Estimates for ideal, clean interfaces

| Formula | Method | Remark | Work of separation W_sep [J m-2] |
|---|---|---|---|
| Ti-terminated Ti5Si3(0001)/Hf(0001) interface | ML-predicted r2SCAN+rVV10 | this method has passed no lab check, and failed one on pairs that react | 3.3 |
| R-3m Ba3Nb2O8(01-12) on Cmc2_1 Ge2ON2(100) | ML-predicted r2SCAN+rVV10 | - | 2.07 |
| Li(110) on TiSi2(111) (C49 structure) | ML-predicted r2SCAN+rVV10 | this method has passed no lab check, and failed one on pairs that react | 1.94 |
| Cmcm ZrSi2(001) on R-3m Sb2Te3(0001) | ML-predicted r2SCAN+rVV10 | this method failed a lab check: work of separation | 0.67 |
| LiTaO3(11−20)/Cu3Au(111) interface | ML-predicted r2SCAN+rVV10 | this method failed a lab check: a work of adhesion's change between two substrates | 0.93 |
| I4/mmm La2BiO2(103) on Pm-3m NdHg(111) | ML-predicted r2SCAN+rVV10 | - | 1.47 |
| P6_3/mmc Mg(0001) on P6_3/mmc Os(10-11) | ML-predicted r2SCAN+rVV10 | - | 3.48 |
| CuZn(110) on BaO(001) (rock salt structure) | ML-predicted r2SCAN+rVV10 | this method failed a lab check: a work of adhesion's change between two substrates | 0.86 |
| Pm-3m YB6(110) on Cmcm Hf3AlN(001) | ML-predicted r2SCAN+rVV10 | - | 4.18 |
| WSi2(110)/La(111) interface | ML-predicted r2SCAN+rVV10 | this method has passed no lab check, and failed one on pairs that react | 2.85 |
| Pm-3m YbPd(110) on P6_3/m Ba4Ta2O9(10-10) | ML-predicted r2SCAN+rVV10 | this method failed a lab check: work of separation | 0.88 |
| ReB2(10−10)/La(001) interface | ML-predicted r2SCAN+rVV10 | this method has passed no lab check, and failed one on pairs that react | 3.31 |
| Pm-3m TiIr3(110) on Pnma CaZrO3(100) | ML-predicted r2SCAN+rVV10 | this method failed a lab check: work of separation | 2.6 |
| Cmcm DyCl3(010) on P2_1/c LaTaO4(100) | ML-predicted r2SCAN+rVV10 | - | 0.45 |
| Bi(0001) on LiCl(001) (rock salt structure) | ML-predicted r2SCAN+rVV10 | this method failed a lab check: a work of adhesion's change between two substrates | 0.22 |
| Cmce Ba2PdF6(100) on C2/c Li3TaO4(001) | ML-predicted r2SCAN+rVV10 | - | 1.04 |